ML estimates (not simulated directly).

compound, space group, system, functional, remark, result
Mg29Sc29In14Ag2, "P-1, triclinic", -, ML-DFT-r2SCAN, -, interband ε2 (0.5 eV) 74
TaTi2O, "Cmmm, orthorhombic", "neutral vacancy on the oxygen sublattice (VO), O-rich", ML-DFT-r2SCAN, -, change of net moment 0.0 μB
Ra2PdF6, "Cccm, orthorhombic", calculated at 300 K, ML-DFT-r2SCAN, -, heat capacity weighted anharmonic linewidth percent of frequency 6.0
Fe12NiIr3, "Pm-3m, cubic", -, ML-DFT-r2SCAN, -, spin polarisation of current 57 %
RhAuZn2, "P4/mmm, tetragonal", -, ML-DFT-r2SCAN, -, highest plasma frequency 6.0 eV
WTaMo, "I4mm, tetragonal", -, ML-DFT-r2SCAN, -, states at the Fermi level 0.40 per eV per atom
HfZr2SnMo2S6, "P4/mmm, tetragonal", -, ML-DFT-r2SCAN, -, largest spin moment within a sphere 0.6 μB
Fr2POF5, "P321, trigonal", -, ML-r2SCAN shifted to the HSE06 gap, -, efficiency of an ideal solar cell 0.5 μm thick by direct absorption 0 %
Cd(0001) on TiSi2(001) (C49 structure), -, -, ML-r2SCAN+rVV10, this method failed a lab check, contact angle 0 degrees
Ca2Pd4Al3Si, "P-4m2, tetragonal", -, ML-DFT-r2SCAN, -, cohesive energy 4.4 eV/atom
LaSb2Se, "P3m1, trigonal", -, ML-r2SCAN+rVV10, -, absorption of a small sphere in water (400 to 700 nm) 14 μm²/μm³
SrLa3As2O8, Amm2, -, ML-DFT-r2SCAN, -, resistivity times mean free path along worst axis 654 ×10⁻¹⁶ Ω m²
Y3RuCo2, "P4/mmm, tetragonal", -, ML-DFT-r2SCAN, -, permittivity at 633 nm (ε1) 2
NiPdV2O8, "P-3m1, trigonal", -, ML-r2SCAN+U, -, largest atomic moment 1.7 μB
CdSb-type zinc monoarsenide, -, -, ML-DFT-r2SCAN, -, hole polaron mass 0.26 m_e
Li6Zn5SnSb4, "I-4, tetragonal", -, ML-DFT-HSE06, -, predicted least direct gap 1.3 eV
Bi3YS6, "P21/m, monoclinic", -, ML-r2SCAN+rVV10, -, vibrational free energy (298 K) -30 meV/atom
NiIrGa2, "P4/mmm, tetragonal", -, ML-DFT-r2SCAN, -, daylight through a 10 nm film 32 %
GaTeCl, "Pnnm, orthorhombic", -, ML-r2SCAN shifted to the HSE06 gap + SOC, -, efficiency of an ideal solar cell 0.5 μm thick by direct absorption 7 %
HgZn3S4, "P-43m, cubic", "sulfur self-interstitial (S_i), in the growth regime where the defect forms most readily", ML-r2SCAN+rVV10 with HSE06 band edges, further charges may be stable, formation energy with Fermi level at valence band top (charge 0) 2.0 eV
Ca5As2O10, Pc, Nd on Ca's site, ML-r2SCAN with HSE06 band edges, further charges may be stable; 4f levels left out, transition level below conduction band (+1/0) 0.9 eV
Sc16Co7Ge8, "Pm, monoclinic", -, ML-DFT-r2SCAN, -, states at Fermi level 0.41 per eV per atom
Bi2YGaO6, "P21/c, monoclinic", -, ML-r2SCAN shifted to the HSE06 gap, -, birefringence at long wavelengths 0.04
ZrNbO4F, C2/m, -, ML-DFT-r2SCAN, -, Young's modulus 111 GPa
Ti5V15Ir16Rh4, "P-1, triclinic", -, ML-DFT-r2SCAN, -, mean sound speed 3.4 km/s
HfZn3Ga3, "R-3m, rhombohedral", -, ML-DFT-r2SCAN, -, colour CIELAB (L*) 79
SmSe2O4I, "Cm, monoclinic", -, ML-DFT-r2SCAN, -, electron polaron mass 2.5 m_e
C16H30P4O2S2, P-1, -, ML-r2SCAN + SOC, -, valence spin splitting 0.0 meV
Ca2WPt4In3, "P-4m2, tetragonal", -, ML-DFT-r2SCAN, -, interband ε2 (1.5 eV) 26
Na2InO4, "I41/a, tetragonal", -, ML-r2SCAN shifted to the HSE06 gap, -, direct absorption at 589 nm 0 per μm
a-Si0.56B0.36P0.08O1.86, -, -, ML-r2SCAN+rVV10, a learned potential made the glass, mean coordination of the cations 3.6
Y2NiS, Cmcm, -, ML-DFT-r2SCAN, -, wavelength (dip in reflectance) 427 nm